Machine-learning estimates, not calculations

Calculations on orthorhombic AuSn4(010) on matlockite-type NdOCl(001) with ML-r2SCAN+rVV10 (remark: this method failed a lab check: work of separation) yield a work of separation of 0.25 J/m2.
With ML-r2SCAN+rVV10, we obtain for P6/mmm ScB2(0001) on R3m NiS(11-20) a work of separation of 3.44 J/m2.
Calculations on WC-type ZrTe(11-20) on scheelite-type CaWO4(101) with ML-r2SCAN+rVV10 (remark: this method failed a lab check: work of separation) yield a work of separation of 0.67 J/m2.
Calculations on rhombohedral Ni3S2(21-31) on orthorhombic CaCl2(010) with ML-r2SCAN+rVV10 (remark: this method failed a lab check: work of separation) yield a work of separation of 0.45 J/m2.
Calculations on tetragonal Pd4Se(100) on cubic ZnGa2O4(111) with ML-r2SCAN+rVV10 (remark: this method failed a lab check: work of separation) yield a work of separation of 2.56 J/m2.
With ML-r2SCAN+rVV10, we obtain for Pnma IrGe(001) on I4/mmm TiAl3(001) a work of separation of 3.43 J/m2.
Calculations on orthorhombic Ba2ZnAs2(010) on cubic SiC2N4(100) with ML-r2SCAN+rVV10 yield a work of separation of 0.88 J/m2.
With ML-r2SCAN+rVV10, we obtain for tetragonal ZrS(001) on B1 NdTe(100) a work of separation of 0.74 J/m2.
Calculations on Tl(0001) on an AlF3(11−20) substrate with ML-r2SCAN+rVV10 (remark: this method failed a lab check: a work of adhesion's change between two substrates) yield a work of separation of 0.3 J/m2.
With ML-r2SCAN+rVV10, we obtain for orthorhombic GeSe(001) on orthorhombic Rb2PtS2(001) a work of separation of 0.36 J/m2.
With ML-r2SCAN+rVV10, we obtain for B2 YbIn(100) on cubic K2Se(110) (remark: this method failed a lab check: work of separation) a work of separation of 0.82 J/m2.
With ML-r2SCAN+rVV10, we obtain for orthorhombic CaTi2O4(001) on tetragonal Ta2Si(101) a work of separation of 2.5 J/m2.
Calculations on Sr(111) on a La2SiO5(100) substrate with ML-r2SCAN+rVV10 (remark: this method failed a lab check: a work of adhesion's change between two substrates) yield a work of separation of 0.76 J/m2.
Calculations on trigonal BaMg2P2(0001) on trigonal TiS2(0001) with ML-r2SCAN+rVV10 yield a work of separation of 0.72 J/m2.
With ML-r2SCAN+rVV10, we obtain for Cmcm Ta3N5(110) on R-3 CaPdF6(01-12) a work of separation of 1.12 J/m2.
Calculations on I4/mcm Ta2Si(112) on Cmcm DyCl3(010) with ML-r2SCAN+rVV10 (remark: this method failed a lab check: work of separation) yield a work of separation of 1.03 J/m2.
Calculations on β-Co(111) on cubic NaF(100) with ML-r2SCAN+rVV10 (remark: this method failed a lab check: work of separation) yield a work of separation of 0.38 J/m2.
Calculations on rhombohedral NaYS2(0001) on orthorhombic KAuO2(001) with ML-r2SCAN+rVV10 yield a work of separation of 0.89 J/m2.
Calculations on Mg(0001) on a ReB2(10−10) substrate with ML-r2SCAN+rVV10 (remark: this method has passed no lab check, and failed one on pairs that react) yield a work of separation of 3.05 J/m2.
Calculations on cubic NbO(100) on tetragonal Ba4Sb2O(001) with ML-r2SCAN+rVV10 (remark: this method failed a lab check: work of separation) yield a work of separation of 0.94 J/m2.
With ML-r2SCAN+rVV10, we obtain for P4/mmm NbRu(101) on Fm-3m MgO(100) (remark: this method failed a lab check: work of separation) a work of separation of 1.63 J/m2.
With ML-r2SCAN+rVV10, we obtain for Pna21 MgGeN2(010) on Pm-3m PbTiO3(110) a work of separation of 1.74 J/m2.
With ML-r2SCAN+rVV10, we obtain for Cu3Au-type NbIr3(110) on cubic LuPd(100) a work of separation of 4.92 J/m2.
Calculations on tetragonal Co2B(110) on cubic ThN(100) with ML-r2SCAN+rVV10 yield a work of separation of 3.53 J/m2.